Values estimated by a neural network (not simulated directly)

[ML-r2SCAN+rVV10] a-Cu (3.149 g/cc) (remark: a learned potential made the glass): E = 209 GPa
[ML-r2SCAN+rVV10] non-crystalline K₀.₃₅Mg₀.₂₇Al₀.₂₇Si₀.₁₁O₁.₀₇ (remark: a learned potential made the glass): E = 59 GPa
[ML-r2SCAN+rVV10] amorphous Zr42Al30Hf28 oxide (remark: a learned potential made the glass): E = 146 GPa
[ML-r2SCAN+rVV10] non-crystalline Ta₀.₆Bi₀.₄O₂.₁ (remark: a learned potential made the glass): E = 71 GPa
[ML-r2SCAN+rVV10] non-crystalline Hf₀.₄₆Si₀.₃₈Sr₀.₁₆O₁.₈₄ (remark: a learned potential made the glass): E = 92 GPa
[ML-r2SCAN+rVV10] non-crystalline Ge₀.₃₄Sb₀.₂₁Te₀.₁₁Se₀.₃₄ (remark: a learned potential made the glass): E = 28 GPa
[ML-r2SCAN+rVV10] non-crystalline Ga₀.₃₅As₀.₅₅Se₀.₁ (remark: a learned potential made the glass): E = 51 GPa
[ML-r2SCAN+rVV10] non-crystalline Hf₀.₄₁Al₀.₃₈Zr₀.₁₂Nb₀.₀₉O₁.₈₆ (remark: a learned potential made the glass): E = 145 GPa
[ML-r2SCAN+rVV10] amorphous Ta44Sc36Hf20 oxide (remark: a learned potential made the glass): E = 119 GPa
[ML-r2SCAN+rVV10] amorphous As44Se56 (remark: a learned potential made the glass): E = 15 GPa
[ML-DFT-r2SCAN] a-W₀.₅₅Ta₀.₄₅ (remark: a learned potential made the glass; the modulus is about 15% above a fully relaxed glass's): E = 185 GPa
[ML-r2SCAN+rVV10] amorphous Se29Ga27Li26Sn18 oxide (remark: a learned potential made the glass): E = 73 GPa
[ML-r2SCAN+rVV10] amorphous Ni47Al39Hf14 oxide (remark: a learned potential made the glass): E = 134 GPa
[ML-r2SCAN+rVV10] amorphous Al75La14Ba11 oxynitride with 18% N (remark: a learned potential made the glass): E = 112 GPa
[ML-r2SCAN+rVV10] non-crystalline P₀.₂₇Te₀.₇₃ (remark: a learned potential made the glass): E = 20 GPa
[ML-r2SCAN+rVV10] amorphous Si85Ca15 oxynitride with 85% N (remark: a learned potential made the glass): E = 192 GPa
[ML-DFT-r2SCAN] a-Co₀.₅₂Hf₀.₄B₀.₀₈ (remark: a learned potential made the glass; the modulus is about 15% above a fully relaxed glass's): E = 124 GPa
[ML-r2SCAN+rVV10] non-crystalline silicon aluminum yttrium oxynitride (Al/(Si+Al+Y) = 0.38, Y/(Si+Al+Y) = 0.17, N/(N+O) = 0.5) (remark: a learned potential made the glass): E = 161 GPa
[ML-r2SCAN+rVV10] non-crystalline Ga₀.₈₇Si₀.₁₃O₁.₅₇ (remark: a learned potential made the glass): E = 106 GPa
[ML-r2SCAN+rVV10] non-crystalline Si–B (57 at.% Si and 43 at.% B, 2.394 g/cc) (remark: a learned potential made the glass): E = 154 GPa
[ML-r2SCAN+rVV10] non-crystalline silicon aluminum oxynitride (Al/(Si+Al) = 0.21, N/(N+O) = 0.57) (remark: a learned potential made the glass): E = 184 GPa
[ML-r2SCAN+rVV10] amorphous Si38N30Ni14H18 at 1.769 g/cm³ (remark: a learned potential made the glass): E = 71 GPa
[ML-r2SCAN+rVV10] non-crystalline Ti₀.₀₈Si₀.₀₈Se₀.₈₄ (remark: a learned potential made the glass): E = 14 GPa
[ML-r2SCAN+rVV10] amorphous Si66Ta34 oxynitride with 31% N (remark: a learned potential made the glass): E = 110 GPa
[ML-r2SCAN+rVV10] amorphous Ca36Ni26Li21P17 oxide (remark: a learned potential made the glass): E = 71 GPa
[ML-DFT-r2SCAN] a-Ti₀.₅₁Ni₀.₄₉ (remark: a learned potential made the glass; the modulus is about 15% above a fully relaxed glass's): E = 105 GPa
[ML-r2SCAN+rVV10] amorphous Al78Na19Zn3 oxide (remark: a learned potential made the glass): E = 117 GPa
[ML-r2SCAN+rVV10] amorphous Ir95Si5 oxide (remark: a learned potential made the glass): E = 87 GPa
[ML-r2SCAN+rVV10] amorphous Al52Y37Ti11 oxide (remark: a learned potential made the glass): E = 125 GPa
[ML-r2SCAN+rVV10] non-crystalline Ta₀.₃₂Zr₀.₂₉Y₀.₂₄Sc₀.₁₅O₁.₉₇ (remark: a learned potential made the glass): E = 120 GPa
[ML-DFT-r2SCAN] non-crystalline Fe₀.₃₃Hf₀.₁₉Ta₀.₀₇B₀.₄₁ (remark: a learned potential made the glass; the modulus is about 15% above a fully relaxed glass's): E = 202 GPa
[ML-r2SCAN+rVV10] non-crystalline hafnium barium silicon oxynitride (Ba/(Hf+Ba+Si) = 0.34, Si/(Hf+Ba+Si) = 0.23, N/(N+O) = 0.45) (remark: a learned potential made the glass): E = 83 GPa